Approximate values: calculated results with some random noise added.

Method: approximate HSE06 + SOC; property: valence band discontinuity ΔE<sub>v</sub> (positive if higher in Al<sub>0.1875</sub>Ga<sub>0.8125</sub>As<sub>0.0625</sub>P<sub>0.9375</sub>); structure: the Al<sub>0.1875</sub>Ga<sub>0.8125</sub>As<sub>0.0625</sub>P<sub>0.9375</sub>/GaAsP (37.5% P) interface (substrate: Al<sub>0.0625</sub>Ga<sub>0.9375</sub>P(001)); value: -0.5 eV.
Result for the β-Ga<sub>2</sub>O<sub>3</sub>/β-(Al<sub>0.375</sub>Ga<sub>0.625</sub>)<sub>2</sub>O<sub>3</sub> interface (substrate: β-Al<sub>0.5</sub>Ga<sub>1.5</sub>O<sub>3</sub>(001)) (remark: this method failed a lab check: barrier for holes), approximate dielectric-dependent hybrid + SOC level, valence band discontinuity ΔE<sub>v</sub> (positive if higher in β-Ga<sub>2</sub>O<sub>3</sub>): about -0.11 eV.
Within approximate HSE06 + SOC, the valence band discontinuity ΔE<sub>v</sub> (positive if higher in In<sub>0.125</sub>Al<sub>0.8125</sub>Ga<sub>0.0625</sub>As) for the In<sub>0.125</sub>Al<sub>0.8125</sub>Ga<sub>0.0625</sub>As/AlAs interface (substrate: Al<sub>0.25</sub>Ga<sub>0.75</sub>As(001)) comes to about 0.15 eV.
The approximate HSE06 + SOC value of the valence band discontinuity ΔE<sub>v</sub> (positive if higher in GaN) for the GaN/In<sub>0.125</sub>Al<sub>0.375</sub>Ga<sub>0.5</sub>N interface (substrate: GaN(10−10)) (remark: this method failed a lab check: barrier for holes) is 0.19 eV.
The entry for the CdMgTe (50% Cd)/MgTe interface (substrate: MgTe(001)) records the approximate HSE06 + SOC valence band discontinuity ΔE<sub>v</sub> (positive if higher in Cd<sub>0.5</sub>Mg<sub>0.5</sub>Te) as about 0.52 eV.
Next is InAs0.3125P0.6875/In0.375Ga0.625As on InP(001), where approximate HSE06 + SOC puts the valence band discontinuity ΔE<sub>v</sub> (positive if higher in InAs<sub>0.3125</sub>P<sub>0.6875</sub>) at -0.3 eV.
The approximate HSE06 + SOC functional places the valence band discontinuity ΔE<sub>v</sub> (positive if higher in In<sub>0.125</sub>Ga<sub>0.875</sub>As) for the InGaAs (12.5% In)/InGaP (37.5% In) interface (substrate: AlAs<sub>0.5625</sub>P<sub>0.4375</sub>(001)) at about 0.55 eV.
For a system consisting of the AlN/In<sub>0.125</sub>Al<sub>0.4375</sub>Ga<sub>0.4375</sub>N interface (substrate: AlN(0001)) (remark: this method failed a lab check: barrier for holes), the approximate HSE06 + SOC valence band discontinuity ΔE<sub>v</sub> (positive if higher in AlN) is about -0.6 eV.
